Task: estimate the ML-r2SCAN result for monoclinic BiDyO4 [P2/c].
Answer: average phonon frequency 318 cm-1